Estimated by a model fitted to DFT

{"formula": "Im-3m Mo(100) on Cmcm SrSn(010)", "xc": "ML-predicted r²SCAN+rVV10", "interface separation energy [J m-2]": 1.8}
{"formula": "Fm-3m La(110) on F-43m InP(110)", "xc": "ML-predicted r²SCAN+rVV10", "remark": "this method failed a lab check: work of separation", "interface separation energy [J m-2]": 2.2}
{"formula": "Fm-3m Pt(111) on R-3 CaPdF6(11-20)", "xc": "ML-predicted r²SCAN+rVV10", "remark": "this method failed a lab check: work of separation", "interface separation energy [J m-2]": 1.1}
{"formula": "film of P6₃/mcm Hf₅Si₃(101̄0) on Fd3̄m HfW₂(110)", "xc": "ML-predicted r²SCAN+rVV10", "interface separation energy [J m-2]": 6.3}
{"formula": "CuPd(110) on Ti-ended Ti2SC(0001) (211 MAX structure)", "xc": "ML-predicted r²SCAN+rVV10", "remark": "this method has passed no lab check, and failed one on pairs that react", "work of interfacial separation per unit area [J m-2]": 4.6}
{"formula": "film of C2/m TaSb₂(001) on Fm3̄m Pd(111)", "xc": "ML-predicted r²SCAN+rVV10", "interface separation energy [J m-2]": 4.1}
{"formula": "Cmcm NbB(010) on P4/mcc TaTe4(100)", "xc": "ML-predicted r²SCAN+rVV10", "interface separation energy [J m-2]": 2.5}
{"formula": "I4/mmm MoSi2(101) on R-3c Ti2O3(11-20)", "xc": "ML-predicted r²SCAN+rVV10", "interface separation energy [J m-2]": 1.7}
{"formula": "film of P4₂/mnm RuO₂(100) on P4/mmm FePt(001)", "xc": "ML-predicted r²SCAN+rVV10", "interface separation energy [J m-2]": 3.3}
{"formula": "film of Ia3̄ AgSbF₆(100) on P4/nmm PbBrF(001)", "xc": "ML-predicted r²SCAN+rVV10", "interface separation energy [J m-2]": 0.4}
{"formula": "Fm-3m Co2MnGe(111) on P-3m1 La2O2S(0001)", "xc": "ML-predicted r²SCAN+rVV10", "remark": "this method failed a lab check: work of separation", "interface separation energy [J m-2]": 2.3}
{"formula": "film of F4̄3m InP(100) on R3̄m KSmS₂(101̄4)", "xc": "ML-predicted r²SCAN+rVV10", "interface separation energy [J m-2]": 0.7}
{"formula": "film of P6/mmm YSi₂(101̄0) on Pnma ZrPtGe(001)", "xc": "ML-predicted r²SCAN+rVV10", "interface separation energy [J m-2]": 3}
{"formula": "film of Pm3̄m LiTl(100) on Fm3̄m InTe(110)", "xc": "ML-predicted r²SCAN+rVV10", "interface separation energy [J m-2]": 1.2}
{"formula": "film of Pm3̄m TmAu(111) on P6₃/mmc Sr(0001)", "xc": "ML-predicted r²SCAN+rVV10", "interface separation energy [J m-2]": 1.7}
{"formula": "film of F4̄3m AlSb(110) on I4̄2d CdSnAs₂(101)", "xc": "ML-predicted r²SCAN+rVV10", "interface separation energy [J m-2]": 0.8}